Learned estimates of DFT results

Within ML-r2SCAN+rVV10, Li3OCl (Pm-3m) is found to have a m_h of 1.88 m0.
Within ML-r2SCAN, Er4Mo4S12I3BrO4 (R-3m) is found to have a m_h of 1.67 m0.
monoclinic V₄Ba₄O₁₁ (No. 5) was studied in ML-HSE06, on the structure from r2SCAN, where its optical permittivity ε_opt equals 4.71.
Within ML-DD-r2SCANH with spin-orbit coupling, trigonal In₂MgSe₃ (No. 156) is found to have a predicted energy band gap of 1.34 eV.
Within ML-r2SCAN, the neutral V_Sn defect in rhombohedral Sn₄Pt₃ (No. 166) (Sn-rich conditions) is found to have a formation energy of 1.42 eV.
hexagonal Co₉Mn₃Y₄Sr₂ (No. 194) was studied in ML-r2SCAN, where its formation energy per atom equals 0.00 eV per atom.
Within ML-r2SCAN with HSE06 band edges, TiCu2Al on ZnSe(001) (remark: this method failed a lab check) is found to have an n-type barrier height of 0.91 eV.
Within ML-r2SCAN+rVV10, P63/mmc Zr(0001) on F-43m SiC(110) (remark: this method failed a lab check) is found to have an ideal work of separation (W_sep) of 4.37 J/m^2.